| formula | theory | remark | electron barrier from the first layer into the second [eV] |
|---|---|---|---|
| LaInO3/CaHfO3 heterojunction, (001) orientation, at the in-plane lattice constant of PbHf0.75Sn0.25O3 | an ML model of a dielectric-dependent hybrid+SOC | this method failed a lab check | 1.10 |